ML-r2SCAN+U gives Co2F8U (I-42m) a hole mass parallel to the c-axis of 31 m_e. ML-r2SCAN predicts that F6O9Sc4Si2Ti (Cmcm) has a hole mass parallel to the c-axis of 3 m_e. ML-r2SCAN+rVV10 gives Ge2K2N2Se5 (Pnna) a hole mass parallel to the c-axis of 2.8 m_e. ML-r2SCAN+rVV10 gives C5H7P3 (P2_12_12_1) a hole mass parallel to the c-axis of 6 m_e. ML-r2SCAN predicts that CaAgNbO4 (P41) has a hole mass parallel to the c-axis of 7 m_e. ML-r2SCAN gives Ca2HfS4 (Pbam) a hole mass parallel to the c-axis of 0.7 m_e. ML-r2SCAN gives iridium(III) selenide (Pbcn) a hole mass parallel to the c-axis of 0.6 m_e. ML-r2SCAN gives LiAl2PS2 (I-4m2) a hole mass parallel to the c-axis of 4 m_e. ML-r2SCAN+rVV10 predicts that AgGa3P2Se2 (P-4m2) has a hole mass parallel to the c-axis of 1.6 m_e. ML-r2SCAN+rVV10 gives S4ScTl2Y (P2/m) a hole mass parallel to the c-axis of 0.25 m_e. ML-r2SCAN predicts that F6Li3Rh (Pna2_1) has a hole mass parallel to the c-axis of 20 m_e. ML-r2SCAN+rVV10 gives ordered K0.75Na0.25TlBr2 (R-3m) a hole mass parallel to the c-axis of 0.9 m_e. ML-r2SCAN predicts that KCs2Sc3F12 (R-3m) has a hole mass parallel to the c-axis of 14 m_e. ML-r2SCAN+rVV10 gives CdCl6KP (P312) a hole mass parallel to the c-axis of 15 m_e. ML-r2SCAN gives BaZn2O3 (Cmc21) a hole mass parallel to the c-axis of 2.6 m_e. ML-r2SCAN gives silicon nitride imide (Cmc2_1) a hole mass parallel to the c-axis of 1.7 m_e.